# ML estimates for possibly hypothetical materials (not simulated directly)

With ML-r²SCAN+rVV10 with HSE06 band edges, we obtain for LaAlO3(10−10) (rhombohedral perovskite structure) covered by Rh(111) an Ec − EF at the interface of 2.4 eV. With an ML model of a dielectric-dependent hybrid + spin-orbit coupling, we obtain for the interface of BaxSr1−xHfO3 (x = 0.5) with CaZrxTi1−xO3 (x = 0.75), coherently strained to (001)-oriented KNbO3 (remark: this method failed a lab check) a valence-band edge of the first layer above that of the second layer of -0.1 eV.